{"formula": "Imm2 SrSi6N8(110) on R-3m SrCN2(01-12)", "xc": "ML-r2SCAN+rVV10 with HSE06 band edges", "valence band lineup (SrSi₆N₈ measured from SrCN₂) [eV]": 0.30}
{"formula": "CuO₁₄Te₂W₂Y₂", "sg": "P1̄, no. 2", "xc": "ML-r2SCAN and HSE06", "electronic contribution to the dielectric constant": 4.10}
{"formula": "amorphous N35Si35La30 oxynitride with 49% N", "xc": "ML-r2SCAN with HSE06's shift", "remark": "a learned potential made the glass; this method failed a lab check", "estimated Tauc gap [eV]": 3.68}
{"formula": "AlAs/InₓAl₁₋ₓP (x = 0.1875) heterojunction, strained to Al₀.₅Ga₀.₅P (001)", "xc": "ML-HSE06 + SOC", "remark": "this method failed a lab check", "conduction band lineup (In₀.₁₈₇₅Al₀.₈₁₂₅P measured from AlAs) [eV]": -0.03}
{"formula": "InₓGa₁₋ₓP (x = 0.9375)/In₀.₃₁₂₅Al₀.₁₂₅Ga₀.₅₆₂₅As heterojunction, strained to InP (001)", "xc": "ML-HSE06 + SOC", "remark": "this method failed a lab check", "conduction band lineup (In₀.₃₁₂₅Al₀.₁₂₅Ga₀.₅₆₂₅As measured from In₀.₉₃₇₅Ga₀.₀₆₂₅P) [eV]": -0.12}
{"formula": "Fe₄S₃Y₅(012) surface", "sg": "P1, no. 1", "xc": "ML-r²SCAN", "E_surf [J m-2]": 1.06}
{"formula": "Ba₂N₂Se", "sg": "C2/m, no. 12", "xc": "ML-r2SCAN+rVV10", "effective mass (holes) [mₑ]": 2.50}
{"formula": "amorphous Hf₀.₃₅Cu₀.₃₂Co₀.₁₉Ni₀.₁₄", "xc": "ML-r²SCAN", "remark": "a learned potential made the glass; the modulus is about 15% above a fully relaxed glass's", "tensile modulus [GPa]": 105}
{"formula": "GaGe₃Sr₃", "sg": "C2/m, no. 12", "xc": "ML-r²SCAN", "bulk resistivity at room temperature [μΩ·cm]": 101}
{"formula": "K3YPu2Se6", "sg": "C2/m", "case": "Ba on K's site", "xc": "ML-r2SCAN+rVV10 with HSE06 band edges", "remark": "further charges may be stable", "(+/0) charge transition level above the VBM [eV]": 2.03}
{"formula": "As₂Fe₃LaO₁₁", "sg": "C2, no. 5", "xc": "ML-HSE06", "estimated E_gap [eV]": 3.65}
{"formula": "C₄Nb₃Sc", "sg": "C2/m, no. 12", "xc": "ML-r²SCAN", "compression modulus [GPa]": 276}